Machine-learning estimates for possibly hypothetical materials

Calculations on AgMg(110) on a C-terminated Ti$_{3}$AlC(001) substrate with ML-r²SCAN+rVV10 (remark: this method failed a lab check) yield a W$_{sep}$ of 2.11 J/m².
Calculations on Cl$_{3}$La$_{5}$O$_{10}$S$_{2}$ [C2/m, no. 12] with ML-r²SCAN yield a formation energy of -2.98 eV per atom.
Calculations on C$_{12}$H$_{10}$I$_{3}$N$_{2}$Sb [P$\bar{1}$, no. 2] with ML-r²SCAN+rVV10 yield an effective mass of electrons of 3.3 m_e.
With ML-r²SCAN, we obtain for HfSTi$_{2}$ [Cmcm, no. 63] a plasma frequency ω$_{p}$ of 2.95 eV.